compound & symmetry & case & method & result \\
\hline
Ca$_{4}$GeN$_{4}$ & P2$_{1}$/c, #14 & T = 300 K & ML-r2SCAN & tunnelling percent of conductivity 16 \\
CaCuVTe$_{3}$ & P$\bar{3}$m1, #164 & - & ML-r2SCAN+rVV10 & cohesive energy with spin-orbit coupling 3.8 eV/atom \\